ML estimates (not first-principles results).

With ML-HSE06, we obtain for Li6PCl3 [Ibca] a predicted band gap of 2.98 eV.
With ML-HSE06, we obtain for F at the S position in AlS₂₁Sc₁₁Tl₃Y [Pmc2₁, No. 26] (remark: further charges may be stable) a (+1/0) level relative to the valence band maximum of 2.34 eV.
With ML-r2SCAN, we obtain for Cl₆MnNpO₇Sr₆ [Cmmm, No. 65] a CBM effective mass of 11.9 m₀.
With ML-r2SCAN, we obtain for the Ga_Mo–Mo_Ga double antisite in B₄Ga₂Mo₇Nb₁₄O₁₈ [Cmce, No. 64] (charge: 0) a ΔE for site exchange of a nearby atom pair of 2.72 eV.
Calculations on the interface of Sr₀.₅Ca₀.₅TiO₃ with KTaO₃ (substrate: Ba₀.₅Sr₀.₅ZrO₃(001)) with an ML model of a dielectric-dependent hybrid + spin-orbit coupling (remark: this method failed a lab check) yield a conduction band offset ΔEc (positive if lower in Sr₀.₅Ca₀.₅TiO₃) of 0.00 eV.
With ML-r²SCAN with hybrid band edges, we obtain for Sc₀.₈Hf₀.₂O₁.₆ on top of single-layer WSe₂ (remark: a learned potential made the glass; this method failed a lab check) a conduction band offset (CBO, Sc₀.₈Hf₀.₂O₁.₆ relative to WSe₂) of 1.94 eV.
Calculations on the TiNi₂Ga/c-BN(110) interface with ML-r²SCAN with HSE06 band edges (remark: this method failed a lab check) yield an n-type SBH of 2.98 eV.
Calculations on the interface of In₀.₄₃₇₅Al₀.₃₇₅Ga₀.₁₈₇₅P with In₀.₂₅Al₀.₇₅As₀.₈₇₅P₀.₁₂₅ (substrate: GaAs(001)) with ML-HSE06 + spin-orbit coupling (remark: this method failed a lab check) yield a conduction band offset ΔEc (positive if lower in In₀.₄₃₇₅Al₀.₃₇₅Ga₀.₁₈₇₅P) of 0.01 eV.
With ML-r2SCAN, we obtain for amorphous SiO2/HfO2 with an oxide layer of 75% Zr and 25% Pr (remark: a learned potential made the glass; this method failed a lab check; the HfO2 is largely crystalline) a gate threshold voltage shift of -0.240 V.
Calculations on Al₂Ti [Fddd, No. 70] with ML-r2SCAN yield a plasma frequency ωp of 3.51 eV.
With ML-r²SCAN+rVV10 with HSE06 band edges, we obtain for P63/mmc TiSe(10-10) on Cm B4C(010) (remark: this method failed a lab check) an n-type SBH of 2.10 eV.
With ML-r2SCAN, we obtain for a (110)-oriented FeNi₂Pt surface [Cmcm, No. 63] a work function φ of 4.63 eV.